Formula & Space group & Method & Result \\
\hline
Ag$_{12}$Te$_{4}$P$_{9}$Se$_{8}$ & P$\bar{1}$, No. 2 & ML-r2SCAN & effective mass (holes) 1.5 m0 \\
Mg$_{2}$Hf$_{2}$H$_{16}$N$_{5}$Cl$_{13}$ & Fm$\bar{3}$m, No. 225 & ML-r2SCAN+rVV10 & effective mass (holes) 4 m0 \\
W2MoCl6 & Cmce & ML-r2SCAN+rVV10 & effective mass (holes) 7 m0 \\
Hf$_{2}$H$_{13}$B$_{11}$KNO & P$\bar{1}$, No. 2 & ML-r2SCAN+rVV10 & effective mass (holes) 6 m0 \\
CuInHfSe3 & Cmcm & ML-r2SCAN & effective mass (holes) 0.5 m0 \\
Cr$_{4}$MgO$_{10}$ & Pm, No. 6 & ML-r2SCAN+U & effective mass (holes) 8 m0 \\
SrEu$_{2}$As$_{2}$O$_{8}$ & R$\bar{3}$m, No. 166 & ML-r2SCAN & effective mass (holes) 31 m0 \\
Dy4SeSO12 & C2/c, #15 & ML-r2SCAN+rVV10 & effective mass (holes) 6 m0 \\
CsMn(SO4)2 & Pca21 & ML-r2SCAN+U & effective mass (holes) 9 m0 \\
C8H30F4O24Sc2 & P-1 & ML-r2SCAN+rVV10 & effective mass (holes) 20 m0 \\
SeICl & P1, No. 1 & ML-r2SCAN+rVV10 & effective mass (holes) 1.1 m0 \\
calcium bromide chloride & P$\bar{1}$, No. 2 & ML-r2SCAN, averaged at 300 K, over all directions & average effective mass of holes 2.4 m0 \\
C$_{17}$H$_{10}$BrNO$_{3}$ & P$\bar{1}$, No. 2 & ML-r2SCAN+rVV10 & effective mass (holes) 8 m0 \\
Ca$_{3}$C$_{4}$Te & C2/m, No. 12 & ML-r2SCAN, averaged at 300 K, over all directions & average effective mass of holes 0.6 m0 \\
KTiO$_{10}$N$_{3}$ & P4/nbm, No. 125 & ML-r2SCAN+rVV10 & effective mass (holes) 10 m0 \\
TaInTl$_{2}$Se$_{4}$ & I$\bar{4}$2m, No. 121 & ML-r2SCAN+rVV10 & effective mass (holes) 0.7 m0 \\
Nb$_{4}$TiBaO$_{13}$ & Pca2$_{1}$, No. 29 & ML-r2SCAN, averaged at 300 K, over all directions & average effective mass of holes 5 m0 \\
Sn$_{2}$Cr$_{4}$TaO$_{10}$F$_{5}$ & Pnma, No. 62 & ML-r2SCAN & effective mass (holes) 15 m0 \\
Sc$_{3}$YS$_{6}$ & R$\bar{3}$, No. 148 & ML-r2SCAN+rVV10 & effective mass (holes) 0.8 m0 \\
PtTl$_{2}$I$_{4}$Br$_{2}$ & C2/m, No. 12 & ML-r2SCAN+rVV10 & effective mass (holes) 0.9 m0 \\
MgCuYS$_{3}$ & P2$_{1}$/m, No. 11 & ML-r2SCAN & effective mass (holes) 1.2 m0 \\
CrCdF$_{5}$ & C2/c, No. 15 & ML-r2SCAN+rVV10 & effective mass (holes) 11 m0 \\
C$_{8}$H$_{15}$Cl$_{3}$HgN$_{2}$ & Cc, No. 9 & ML-r2SCAN+rVV10 & effective mass (holes) 6 m0 \\
GdHCl$_{2}$ & P$\bar{1}$, No. 2 & ML-r2SCAN+rVV10 & effective mass (holes) 3.0 m0 \\